Surrogate-model predictions

Within ML-predicted r2SCAN+rVV10, P-3m1 La2O3(0001) on Fm-3m K2S(111) is found to have a work of separation of 0.3 J/m². Within ML-predicted r2SCAN+rVV10, P4/nmm BaHCl(001) on P212121 BaSiO3(001) is found to have a work of separation of 0.6 J/m².